Surrogate-model predictions

{"formula": "wurtzite ZnO", "sg": "P6_3mc, #186", "case": "Sn_Zn-Be_Zn complex", "xc": "ML-estimated hybrid DFT (HSE06)", "remark": "shallow levels aren't counted", "trap level Et − Ev (2+/+) [eV]": 2.31}
{"formula": "α-quartz SiO2", "case": "Li_i-V_O complex", "xc": "ML-estimated hybrid DFT (HSE06)", "binding energy (neutral pair from neutral constituents, positive if bound) [eV]": 1.42}